Machine-learning estimates, not calculations

compound & theory & work of separation W$_{sep}$ [J/m^2] \\
\hline
film of titanium(10$\bar{1}$1) on TiRu(100) & surrogate r2SCAN+rVV10 & 5.76 \\